ZrPtSi in F-43m, no. 216
functional: ML-r2SCAN+rVV10
vibrational free energy (600 K): -128 meV/atom

Y2SiO4Te in Pbcm, no. 57
functional: ML-DFT-r2SCAN
vibrational free energy (600 K): -56 meV/atom

ordered ZnGeAs1.5P0.5 in C2, no. 5
functional: ML-DFT-r2SCAN
vibrational free energy (600 K): -140 meV/atom

Cs2PtAs2 in Cmcm
functional: ML-r2SCAN+rVV10
vibrational free energy (600 K): -260 meV/atom

YSc2Si2 in I4/mmm
functional: ML-DFT-r2SCAN
vibrational free energy (600 K): -116 meV/atom

TlMnF3 in Pm-3m
functional: ML-r2SCAN+U
vibrational free energy (600 K): -173 meV/atom

Zn3AlRhO6 in R3m, no. 160
functional: ML-DFT-r2SCAN
vibrational free energy (600 K): -32 meV/atom

Hf5TiIn2N3 in P-1, no. 2
functional: ML-DFT-r2SCAN
vibrational free energy (600 K): -117 meV/atom

CaBi2S2F4 in I4/mmm
functional: ML-DFT-r2SCAN
vibrational free energy (600 K): -139 meV/atom

KBa4O5 in Immm
functional: ML-DFT-r2SCAN
vibrational free energy (600 K): -163 meV/atom

Ca4CoO6 in R-3c, no. 167
functional: ML-r2SCAN+U
vibrational free energy (600 K): -47 meV/atom

TlCr2F6 in C2, no. 5
functional: ML-r2SCAN+U
vibrational free energy (600 K): -116 meV/atom

LaMn2BiO8 in I-4, no. 82
functional: ML-r2SCAN+U
vibrational free energy (600 K): -64 meV/atom

BiMnWO6 in Cc
functional: ML-r2SCAN+U
vibrational free energy (600 K): -65 meV/atom

Ta5Cr4 in P63/mcm, no. 193
functional: ML-DFT-r2SCAN
vibrational free energy (600 K): -148 meV/atom

BaMgZnO3 in Cmcm
functional: ML-DFT-r2SCAN
vibrational free energy (600 K): -79 meV/atom

H-phase Ti2AlN
functional: ML-DFT-r2SCAN
vibrational free energy (600 K): -39 meV/atom

ordered Mg0.2Cd0.8Te0.2Se0.8 in P3221, no. 154
functional: ML-r2SCAN+rVV10
vibrational free energy (600 K): -214 meV/atom

Sr3Cu2O5 in Immm, no. 71
functional: ML-DFT-r2SCAN
vibrational free energy (600 K): -87 meV/atom

niobium phosphide in P-6m2, no. 187
functional: ML-DFT-r2SCAN
vibrational free energy (600 K): -72 meV/atom

Ba3GaS4Cl in Pnma, no. 62
functional: ML-r2SCAN+rVV10
vibrational free energy (600 K): -180 meV/atom

Co6Sn5Si in Cmmm
functional: ML-DFT-r2SCAN
vibrational free energy (600 K): -152 meV/atom

K2NaScO3 in Cmme, no. 67
functional: ML-DFT-r2SCAN
vibrational free energy (600 K): -102 meV/atom

LaHgSbP2S4 in P-1
functional: ML-r2SCAN+rVV10
vibrational free energy (600 K): -157 meV/atom

Nd2HfSe5 in P1, no. 1
functional: ML-DFT-r2SCAN
vibrational free energy (600 K): -194 meV/atom

Mg3GaRhO6 in Pc, no. 7
functional: ML-DFT-r2SCAN
vibrational free energy (600 K): -19 meV/atom

InAlVF6 in P312
functional: ML-r2SCAN+U
vibrational free energy (600 K): -95 meV/atom

GaSeCl in Cm
functional: ML-r2SCAN+rVV10
vibrational free energy (600 K): -169 meV/atom

Zn2Mn3O8 in Pccm
functional: ML-r2SCAN+U
vibrational free energy (600 K): -19 meV/atom

Mn3Si in I-4
functional: ML-DFT-r2SCAN
vibrational free energy (600 K): -107 meV/atom

Zn3LuRhO6 in R3m, no. 160
functional: ML-DFT-r2SCAN
vibrational free energy (600 K): -59 meV/atom

Mg3PN in Pm-3m
functional: ML-DFT-r2SCAN
vibrational free energy (600 K): -61 meV/atom